Machine-learning estimates, not calculations

Calculations on Pm-3m SrMg(110) on P42/mnm MoO2(001) with surrogate r2SCAN+rVV10 yield a separation work of 1.93 J/m2.
Calculations on P63/mmc CuS(0001) on P6/mmm HfB2(0001) with surrogate r2SCAN+rVV10 yield a separation work of 4.32 J/m2.
Calculations on SrNbO3 (010) deposited on LaGaO3 (001) with surrogate r2SCAN+rVV10 (remark: this method failed a lab check: work of separation) yield a separation work of 2.01 J/m2.
Calculations on LaS (100) deposited on Cu3Au (100) with surrogate r2SCAN+rVV10 yield a separation work of 1.76 J/m2.
Calculations on WB2 (0001) deposited on LaOF (101) with surrogate r2SCAN+rVV10 (remark: this method failed a lab check: work of separation) yield a separation work of 1.46 J/m2.
Calculations on C2/m Ni3Sn4(100) on R-3m KHoS2(0001) with surrogate r2SCAN+rVV10 (remark: this method failed a lab check: work of separation) yield a separation work of 0.44 J/m2.
Calculations on Pd(001) on OsB2(210) (ruthenium diboride structure) with surrogate r2SCAN+rVV10 (remark: this method has passed no lab check, and failed one on pairs that react) yield an ideal work of separation (W_sep) of 3.74 J/m2.
Calculations on SrHfO3 (001) deposited on BaZnF4 (010) with surrogate r2SCAN+rVV10 yield a separation work of 1.08 J/m2.
With surrogate r2SCAN+rVV10, we obtain for Ta (100) deposited on AgGaTe2 (103) (remark: this method failed a lab check: work of separation) a separation work of 2.71 J/m2.
Calculations on Pm-3m SrHg(110) on Pm-3m TlCl(100) with surrogate r2SCAN+rVV10 (remark: this method failed a lab check: work of separation) yield a separation work of 0.89 J/m2.
Calculations on YSi (111) deposited on Cu3TaS4 (110) with surrogate r2SCAN+rVV10 (remark: this method failed a lab check: work of separation) yield a separation work of 1.27 J/m2.
Calculations on K (110) deposited on MnBi (10-10) with surrogate r2SCAN+rVV10 yield a separation work of 0.94 J/m2.